Estimated by a model fitted to DFT

NbPd3(101)/Si2N2O(100) interface; ML-estimated r2SCAN+rVV10 (remark: this method failed a lab check: work of separation); W_sep: 3.19 J m⁻²
TiW(110) [bcc (110)]/Cu(100) interface; ML-estimated r2SCAN+rVV10; W_sep: 4.23 J m⁻²
P63/mmc Co(10-10) on Pnma TiSi(001); ML-estimated r2SCAN+rVV10; W_sep: 3.48 J m⁻²
R-3m GaGeTe(0001) on F-43m CdS(111)A; ML-estimated r2SCAN+rVV10; W_sep: 0.31 J m⁻²
NiB(010)/BeO2H2(011) interface; ML-estimated r2SCAN+rVV10 (remark: this method failed a lab check: work of separation); W_sep: 0.4 J m⁻²
GeAsSe(001)/IrF3(01-12) interface; ML-estimated r2SCAN+rVV10; W_sep: 0.66 J m⁻²
Lu2O3(110)/BeSe(110) interface; ML-estimated r2SCAN+rVV10; W_sep: 1.89 J m⁻²
Co(0001) coating on Ca-terminated orthorhombic perovskite-type CaTiO3(010); ML-estimated r2SCAN+rVV10 (remark: this method failed a lab check: a work of adhesion's change between two substrates); W_sep: 1.17 J m⁻²
LaOF(001)/SrO2(001) interface; ML-estimated r2SCAN+rVV10; W_sep: 0.81 J m⁻²
PrHg(111)/ZnSiO3(100) interface; ML-estimated r2SCAN+rVV10 (remark: this method failed a lab check: work of separation); W_sep: 2.48 J m⁻²
Nb5N6(0001)/NdHg(111) interface; ML-estimated r2SCAN+rVV10; W_sep: 2.83 J m⁻²
MoP2(010)/Zr(10-11) interface; ML-estimated r2SCAN+rVV10; W_sep: 3.84 J m⁻²